At the ML-DFT-r2SCAN level, the neutral C vacancy (V_{C}) in C28H29NO5 (P1) (C-rich growth conditions) shows an energy of formation of 0.02 eV.

According to ML-DFT-HSE06, amorphous S36Y32Ti32 oxide (remark: a learned potential made the glass) has an estimated electronic band gap taking tail states into account of 4.36 eV.